Estimates from a network trained on simulations for known or invented materials (not first-principles results)

Calculations on magnesium in copper at 650 K with ML-DFT-r2SCAN yield a free energy of solute segregation to grain boundaries of -0.46 eV. With ML-DFT-r2SCAN, we obtain for nickel in gold at 750 K a free energy of solute segregation to grain boundaries of -0.17 eV. With ML-DFT-r2SCAN, we obtain for sodium in aluminum at 700 K a free energy of solute segregation to grain boundaries of -0.77 eV. Calculations on O in Cu at 750 K with ML-DFT-r2SCAN yield a free energy of solute segregation to grain boundaries of -0.81 eV. With ML-DFT-r2SCAN, we obtain for manganese in gold at 400 K a free energy of solute segregation to grain boundaries of -0.05 eV. Calculations on hafnium in cobalt at 450 K with ML-DFT-r2SCAN yield a free energy of solute segregation to grain boundaries of -0.78 eV. Calculations on tellurium in aluminum at 550 K with ML-DFT-r2SCAN yield a free energy of solute segregation to grain boundaries of -1.09 eV. Calculations on antimony in ruthenium at 800 K with ML-DFT-r2SCAN yield a free energy of solute segregation to grain boundaries of -0.76 eV. Calculations on gallium in silver at 500 K with ML-DFT-r2SCAN yield a free energy of solute segregation to grain boundaries of -0.19 eV. Calculations on nitrogen in platinum at 700 K with ML-DFT-r2SCAN yield a free energy of solute segregation to grain boundaries of -0.35 eV. Calculations on iodine in aluminum at 800 K with ML-DFT-r2SCAN yield a free energy of solute segregation to grain boundaries of -1.76 eV. With ML-DFT-r2SCAN, we obtain for beryllium in gold at 600 K a free energy of solute segregation to grain boundaries of -0.52 eV. Calculations on antimony in tantalum at 850 K with ML-DFT-r2SCAN yield a free energy of solute segregation to grain boundaries of -0.68 eV. With ML-DFT-r2SCAN, we obtain for gold in copper at 500 K a free energy of solute segregation to grain boundaries of -0.33 eV. Calculations on fluorine in silver at 600 K with ML-DFT-r2SCAN yield a free energy of solute segregation to grain boundaries of -0.61 eV. With ML-DFT-r2SCAN, we obtain for chromium in copper at 550 K a free energy of solute segregation to grain boundaries of -0.31 eV. Calculations on hydrogen in rhodium at 500 K with ML-DFT-r2SCAN yield a free energy of solute segregation to grain boundaries of -0.39 eV. Calculations on palladium in tungsten at 650 K with ML-DFT-r2SCAN yield a free energy of solute segregation to grain boundaries of -1.50 eV. Calculations on K in Rh at 800 K with ML-DFT-r2SCAN yield a free energy of solute segregation to grain boundaries of -1.70 eV. Calculations on hydrogen in iridium at 500 K with ML-DFT-r2SCAN yield a free energy of solute segregation to grain boundaries of -0.59 eV. Calculations on Sc in Al at 550 K with ML-DFT-r2SCAN yield a free energy of solute segregation to grain boundaries of -0.38 eV. With ML-DFT-r2SCAN, we obtain for niobium in platinum at 900 K a free energy of solute segregation to grain boundaries of -0.04 eV. Calculations on copper in gold at 900 K with ML-DFT-r2SCAN yield a free energy of solute segregation to grain boundaries of -0.16 eV. With ML-DFT-r2SCAN, we obtain for hydrogen in tungsten at 600 K a free energy of solute segregation to grain boundaries of -1.42 eV.